# A fitted model's guesses for materials that may not exist

* amorphous Al<sub>0.54</sub>Si<sub>0.3</sub>K<sub>0.16</sub>O<sub>1.49</sub>: ML-r²SCAN with HSE06's shift (remark: a learned potential made the glass; this method failed a lab check) estimated optical gap E<sub>opt</sub> from Tauc extrapolation 5.90 eV